Ca2AsBr (space group R-3m); ML-r2SCAN+rVV10 (remark: without LO-TO splitting); highest optical phonon frequency at Γ: 243 cm^-1
GdInO3 (space group Pnma); ML-DFT (PBEsol) (remark: without LO-TO splitting); highest optical phonon frequency at Γ: 618 cm^-1
MgNAs (space group P-6m2); ML-r2SCAN+rVV10 (remark: without LO-TO splitting); highest optical phonon frequency at Γ: 875 cm^-1
double perovskite Ca<sub>2</sub>AlTaO<sub>6</sub>; ML-r2SCANh (remark: without LO-TO splitting); highest optical phonon frequency at Γ: 861 cm^-1
NaPb<sub>2</sub>ReO<sub>6</sub> (space group Pa-3); ML-DFT (r2SCAN) (remark: without LO-TO splitting); highest optical phonon frequency at Γ: 855 cm^-1
Li<sub>3</sub>B<sub>3</sub>PtSe<sub>8</sub> (space group R-3m); ML-DFT (r2SCAN) (remark: without LO-TO splitting); highest optical phonon frequency at Γ: 733 cm^-1
SrSeS<sub>3</sub> (space group Pnma); ML-r2SCAN+rVV10 (remark: without LO-TO splitting); highest optical phonon frequency at Γ: 402 cm^-1
La<sub>3</sub>GaO<sub>6</sub> (space group P-1); ML-r2SCAN+rVV10 (remark: without LO-TO splitting); highest optical phonon frequency at Γ: 673 cm^-1
TiMnIrAg (space group F-43m); ML-DFT (r2SCAN) (remark: without LO-TO splitting); highest optical phonon frequency at Γ: 254 cm^-1
Y<sub>6</sub>UO<sub>12</sub> (space group R-3); ML-DFT (r2SCAN) (remark: without LO-TO splitting); highest optical phonon frequency at Γ: 726 cm^-1
RbFe(TeO<sub>4</sub>)<sub>2</sub> (space group C2/m); ML-r2SCAN+U (remark: without LO-TO splitting); highest optical phonon frequency at Γ: 861 cm^-1
Ca<sub>6</sub>V<sub>3</sub>Zn<sub>2</sub>Re<sub>9</sub>O<sub>32</sub> (space group C2/m); ML-r2SCAN+U (remark: without LO-TO splitting); highest optical phonon frequency at Γ: 794 cm^-1